Surrogate-model predictions

With ML-r2SCAN+rVV10, we obtain for the cubic LaSe(100)/cubic CdS(110) interface (remark: this method failed a lab check: work of separation) a work of separation of 1.04 J/m^2.
With ML-r2SCAN+rVV10, we obtain for an Al3Sc(111)/BaF2(111) stack (remark: this method failed a lab check: a work of adhesion's change between two substrates) a work of separation of 0.55 J/m^2.
Calculations on P-6m2 ZrTe(10-10) on Fm-3m TbAs(100) with ML-r2SCAN+rVV10 yield a work of separation of 0.47 J/m^2.
With ML-r2SCAN+rVV10, we obtain for the orthorhombic antiperovskite Sr3SiO(100)/cubic CuI(110) interface a work of separation of 0.57 J/m^2.
With ML-r2SCAN+rVV10, we obtain for a Cu3Au(111)/ScN(001) stack (remark: this method failed its lab check) a work of separation of 1.45 J/m^2.
Calculations on the hexagonal Mg(0001)/brownmillerite-type Ca2Al2O5(110) interface with ML-r2SCAN+rVV10 (remark: this method failed a lab check: work of separation) yield a work of separation of 1.22 J/m^2.
With ML-r2SCAN+rVV10, we obtain for the cubic ScSe(100)/fcc Cu(111) interface a work of separation of 1.57 J/m^2.
With ML-r2SCAN+rVV10, we obtain for the fcc Pd(110)/hexagonal VB2(10-11) interface a work of separation of 3.73 J/m^2.
Calculations on the kagome CoSn(0001)/cubic YB12(111) interface with ML-r2SCAN+rVV10 yield a work of separation of 5.37 J/m^2.
With ML-r2SCAN+rVV10, we obtain for P42/mnm RuO2(100) on Pnma NiSi(001) a work of separation of 2.58 J/m^2.
With ML-r2SCAN+rVV10, we obtain for Pnma Sr2Sn(100) on Cmc21 Ca3Ti2O7(110) a work of separation of 1.16 J/m^2.
With ML-r2SCAN+rVV10, we obtain for I4/mmm In(101) on P-3m1 CaMg2N2(10-11) (remark: this method failed a lab check: work of separation) a work of separation of 0.84 J/m^2.
With ML-r2SCAN+rVV10, we obtain for the hexagonal Zr(10-10)/marcasite-type CuSe2(010) interface a work of separation of 4.47 J/m^2.
With ML-r2SCAN+rVV10, we obtain for a La(111)/Ti2N(111) stack (remark: this method has passed no lab check, and failed one on pairs that react) a work of separation of 2.24 J/m^2.
Calculations on the trigonal Hf2N2S(0001)/tetragonal LuVO4(100) interface with ML-r2SCAN+rVV10 yield a work of separation of 1.02 J/m^2.
Calculations on the bcc Cs(100)/cubic NbC(100) interface with ML-r2SCAN+rVV10 yield a work of separation of 0.56 J/m^2.